Estimated by a model fitted to DFT

Task: estimate the ML-HSE06 hybrid DFT result for the Zn$_{\mathrm{Hf}}$-C$_{\mathrm{O}}$ associate in ordered Hf$_{0.5}$Zr$_{0.5}$O$_{2}$ (space group No. 7) (an ordered alloy).
Answer: complex binding energy for C$_{\mathrm{O}}^{••••••}$ + Zn$_{\mathrm{Hf}}$′ ⇌ (C$_{\mathrm{O}}$–Zn$_{\mathrm{Hf}}$)$^{•••••}$ (isolated defects minus complex) 2.86 eV

Task: estimate the estimated HSE06 hybrid DFT result for Ag on Si's site next to Pd on Si's site in diamond cubic Si (space group Fd-3m).
Answer: complex binding energy for Ag$_{\mathrm{Si}}^{×}$ + Pd$_{\mathrm{Si}}^{×}$ ⇌ (Ag$_{\mathrm{Si}}$–Pd$_{\mathrm{Si}}$)$^{×}$ (isolated defects minus complex) 1.58 eV